Neural-network predictions for possibly hypothetical materials (not first-principles results):

Compound, Space group, Case, Theory, Remark, Result
K4Li3Cu2Se6, I4/mmm, -, ML-r2SCAN meta-GGA, -, r2SCAN plasma frequency 1.92 eV
AgKAs, R-3m, (01-12) surface plane, ML-r2SCAN meta-GGA, -, surface energy 0.35 J/m2
P(010) (Cmce) on top of YPo(100) (Fm-3m), -, -, ML-r2SCAN+rVV10, this method failed a lab check, work of separation per unit area 0.81 J/m2
Np2O3, Ia-3, -, ML-r2SCAN meta-GGA, -, shear modulus G 46.0 GPa
ZrCu5 on SiGe(001), -, -, ML-r2SCAN with HSE06 band edges, this method failed a lab check, n-type Schottky barrier 0.44 eV
Ta alloyed with Ni (T = 750 K), -, -, ML-r2SCAN meta-GGA, -, grain boundary segregation free energy -1.31 eV
Zn(0001) coating on In2O3(110) (bixbyite structure), -, -, ML-r2SCAN+rVV10 with HSE06 band edges, -, n-type Schottky barrier -0.18 eV
SrBe15O16, P3, (10-10) surface, ML-r2SCAN meta-GGA, -, surface energy 1.34 J/m2